ML-r²SCAN with HSE06 band edges predicts that a magnesium-for-copper substitution in KBi2CuS4 (Cmc21) (remark: further charges may be stable) has a transition level ε(0/1+) measured from the VBM of 1.48 eV.
ML-HSE06 hybrid DFT predicts that interstitial Mo in La7Mo5PbO25 (P1) (remark: further charges may be stable) has a transition level ε(0/1+) measured from the VBM of 1.57 eV.
ML-r²SCAN with HSE06 band edges predicts that a cadmium-on-arsenic antisite defect in MgCdSi2As4 (P-1) (remark: further charges may be stable) has a transition level ε(0/1+) measured from the VBM of 0.97 eV.
ML-r²SCAN+rVV10 with HSE06 band edges gives a thulium-for-cadmium substitution in KCdSb (P4/nmm) (remark: further charges may be stable; 4f levels left out) a transition level ε(0/1+) measured from the VBM of 0.34 eV.
ML-r²SCAN with HSE06 band edges predicts that a molybdenum-for-vanadium substitution in BaV2TeO8 (P21/c) (remark: further charges may be stable) has a transition level ε(0/1+) measured from the VBM of 2.40 eV.
ML-r²SCAN with HSE06 band edges predicts that Al on Zn's site in ZnRh2O4 (Fd-3m) (remark: further charges may be stable) has a transition level ε(0/1+) measured from the VBM of 2.72 eV.
ML-HSE06 hybrid DFT gives an oxygen vacancy in LaV2O6(BrO3) (Pbcm) (remark: further charges may be stable) a transition level ε(0/1+) measured from the VBM of 1.72 eV.
ML-r²SCAN+rVV10 with HSE06 band edges gives a polonium-for-cadmium substitution in Y2CdO7 (P31) (remark: further charges may be stable) a transition level ε(0/1+) measured from the VBM of 2.23 eV.
ML-r²SCAN with HSE06 band edges gives N on O's site in La2WO6 (Pmn21) (remark: further charges may be stable) a transition level ε(0/1+) measured from the VBM of 1.69 eV.
ML-r²SCAN with HSE06 band edges predicts that a tellurium interstitial in beryllium telluride (C2/c) (remark: further charges may be stable) has a transition level ε(0/1+) measured from the VBM of 0.33 eV.
ML-HSE06 hybrid DFT gives a fluorine-for-nitrogen substitution in ordered In0.125Ga0.875N (Cm) (remark: further charges may be stable) a transition level ε(0/1+) measured from the VBM of 2.37 eV.
ML-DD-RSH-CAM predicts that N on O's site in Sr2CuO2Br (R-3m) (remark: further charges may be stable) has a transition level ε(0/1+) measured from the VBM of 1.71 eV.
ML-HSE06 hybrid DFT gives a nitrogen interstitial in CrZr3N6 (Cmc21) (remark: further charges may be stable) a transition level ε(0/1+) measured from the VBM of 1.13 eV.
ML-r²SCAN+rVV10 with HSE06 band edges gives a scandium-for-tungsten substitution in ordered W0.5Mo0.5Se2 (Cmm2) (remark: further charges may be stable) a transition level ε(0/1+) measured from the VBM of 0.01 eV.
ML-r²SCAN with HSE06 band edges predicts that a gallium-for-germanium substitution in Cu2CdGeSe2S2 (C2) (remark: further charges may be stable) has a transition level ε(0/1+) measured from the VBM of 0.01 eV.
ML-HSE06 hybrid DFT predicts that Ni on Mg's site in Mg2TeSe (P3m1) (remark: further charges may be stable) has a transition level ε(0/1+) measured from the VBM of 0.04 eV.
ML-r²SCAN with HSE06 band edges gives a hafnium vacancy in Hf2RhIrAs2 (Pm) (remark: further charges may be stable) a transition level ε(0/1+) measured from the VBM of 0.30 eV.
ML-r²SCAN with HSE06 band edges predicts that Cr on Zr's site in ZrO2 (Pnma) (remark: further charges may be stable) has a transition level ε(0/1+) measured from the VBM of 1.24 eV.
ML-HSE06 hybrid DFT gives a nitrogen vacancy in InBi3N4 (Cm) (remark: further charges may be stable) a transition level ε(0/1+) measured from the VBM of 0.93 eV.
ML-r²SCAN with HSE06 band edges predicts that a neodymium-for-calcium substitution in calcium stannate (Pnma) (remark: further charges may be stable; 4f levels left out) has a transition level ε(0/1+) measured from the VBM of 4.15 eV.
ML-r²SCAN with HSE06 band edges predicts that an iodine-for-selenium substitution in TlSeS2 (P1) (remark: further charges may be stable) has a transition level ε(0/1+) measured from the VBM of 0.56 eV.
ML-HSE06 hybrid DFT gives an iodine-for-selenium substitution in barium triselenide (P-421m) (remark: further charges may be stable) a transition level ε(0/1+) measured from the VBM of 1.00 eV.
ML-DD-RSH-CAM predicts that a silver-for-potassium substitution in K3Ga2Co3Bi2Rh3Se15 (C2/m) (remark: further charges may be stable) has a transition level ε(0/1+) measured from the VBM of 0.30 eV.
ML-HSE06 hybrid DFT gives a mercury-on-tellurium antisite defect in CaHg3Te4 (P-43m) (remark: further charges may be stable) a transition level ε(0/1+) measured from the VBM of 0.79 eV.
ML-HSE06 hybrid DFT gives a scandium-for-magnesium substitution in MgGa2SiAs4 (I-42m) (remark: further charges may be stable) a transition level ε(0/1+) measured from the VBM of 1.49 eV.
ML-DD-RSH-CAM predicts that a cadmium-on-sulfur antisite defect in Zn2CdS3 (Cc) (remark: further charges may be stable) has a transition level ε(0/1+) measured from the VBM of 2.53 eV.
ML-DD-RSH-CAM predicts that a nickel-for-strontium substitution in SrCaZnP2 (Cmc21) (remark: further charges may be stable) has a transition level ε(0/1+) measured from the VBM of 0.09 eV.
ML-r²SCAN with HSE06 band edges predicts that a germanium-for-phosphorus substitution in MgP2 (P43212) (remark: further charges may be stable) has a transition level ε(0/1+) measured from the VBM of 0.42 eV.
ML-HSE06 hybrid DFT gives Mg on K's site in K2ThRe2N6 (C2/m) (remark: further charges may be stable) a transition level ε(0/1+) measured from the VBM of 2.31 eV.
ML-DD-RSH-CAM gives a phosphorus vacancy in Ba2GeP2 (P21/c) (remark: further charges may be stable) a transition level ε(0/1+) measured from the VBM of 0.80 eV.
ML-HSE06 hybrid DFT predicts that Se vacancy in HfSe2 (Fd-3m) (remark: further charges may be stable) has a transition level ε(0/1+) measured from the VBM of 0.95 eV.
ML-DD-RSH-CAM gives a bismuth vacancy in LaNiBi (F-43m) (remark: further charges may be stable) a transition level ε(0/1+) measured from the VBM of 0.26 eV.